Neural-network predictions for possibly hypothetical materials (not calculations):

Ba3Sn3N4 [P-1] was studied in ML-DFT (r2SCAN), where its formation energy equals -0.55 eV per atom.
Within ML-DFT (r2SCAN), Sr3Ca3Al2Ga6O18 [Cm] is found to have a formation energy of -2.75 eV per atom.
Sc3Ta4Ag3Ru [I23] was studied in ML-DFT (r2SCAN), where its formation energy equals -0.10 eV per atom.
NdGeH [Cmcm] was studied in ML-DFT (r2SCAN), where its formation energy equals -0.81 eV per atom.